Properties predicted by machine learning for known or invented materials:

Crystal & Functional & Remark & Threshold voltage shift ΔVth [V] \\
\hline
a-SiO2/(Th,Ta)Ox/a-HfO2 (Th:Ta = 75:25 in the interlayer) & ML-r²SCAN & a learned potential made the glass; this method failed a lab check; the HfO2 is largely crystalline & -0.331 \\
amorphous SiO2/HfO2 with an oxide layer of 50% Ca and 50% Gd & ML-r²SCAN & a learned potential made the glass; this method failed a lab check; the HfO2 is largely crystalline & -0.694 \\
a-SiO2/(Tb,U)Ox/a-HfO2 (Tb:U = 75:25 in the interlayer) & ML-r²SCAN & a learned potential made the glass; this method failed a lab check; the HfO2 is largely crystalline & -0.281 \\
amorphous SiO2/HfO2 with an oxide layer of 50% Ra and 50% Y, at 10.9×10¹⁴ cations/cm² & ML-r²SCAN & a learned potential made the glass; this method failed a lab check; the HfO2 is largely crystalline & -0.802 \\